Machine-learning estimates, not calculations

With ML-r²SCAN+rVV10, we obtain for Zr3Te (100) (I-4) on VRh3 (100) (Pm-3m) a work of separation of 3.73 J/m².
With ML-r²SCAN+rVV10, we obtain for ruthenium aluminide (100) (Pm-3m) on platinum manganese (001) (P4/mmm) a work of separation of 5.52 J/m².
With ML-r²SCAN+rVV10, we obtain for CsS (010) (Immm) on TlAgTe (001) (Pnma) a work of separation of 0.62 J/m².
With ML-r²SCAN+rVV10, we obtain for Zr3AlN (010) (Cmcm) on molybdenum disilicide (001) (I4/mmm) a work of separation of 4.17 J/m².
With ML-r²SCAN+rVV10, we obtain for lithium bromide (110) (Fm-3m) on barium bromide (101) (Pnma) a work of separation of 0.43 J/m².
Calculations on LaZn (110) (Pm-3m) on Ti3Ge (110) (I-4) with ML-r²SCAN+rVV10 yield a work of separation of 2.27 J/m².
With ML-r²SCAN+rVV10, we obtain for Pnma BaCO3(100) on R-3c InF3(0001) a work of separation of 0.7 J/m².
Calculations on sodium oxide (111) (Fm-3m) on indium monoselenide (0001) (P-6m2) with ML-r²SCAN+rVV10 yield a work of separation of 0.32 J/m².
With ML-r²SCAN+rVV10, we obtain for palladium (100) (Fm-3m) on Mo3Al2C (100) (P4_132) a work of separation of 4.45 J/m².
With ML-r²SCAN+rVV10, we obtain for platinum manganese (101) (P4/mmm) on tantalum pentoxide (100) (C2/c) (remark: this method failed a lab check: work of separation) a work of separation of 1.25 J/m².
Calculations on MgAg (100) (Pm-3m) on Ca3GeO (121) (Imma) with ML-r²SCAN+rVV10 (remark: this method failed a lab check: work of separation) yield a work of separation of 1.36 J/m².
With ML-r²SCAN+rVV10, we obtain for P4/mmm PdHg(110) on Pnma TiSi(001) a work of separation of 2.33 J/m².
With ML-r²SCAN+rVV10, we obtain for Pm-3m RuAl(111) on I4/mcm Zr2Si(211) a work of separation of 5.06 J/m².
With ML-r²SCAN+rVV10, we obtain for P63/mmc Ru(10-10) on P63/mmc AuSn(10-11) a work of separation of 3.17 J/m².
Calculations on P42/mnm RuO2(101) on P4/mbm V3B2(110) with ML-r²SCAN+rVV10 yield a work of separation of 5.66 J/m².
With ML-r²SCAN+rVV10, we obtain for Co2MnAl (100) (Fm-3m) on vanadium nitride (100) (Fm-3m) a work of separation of 4.41 J/m².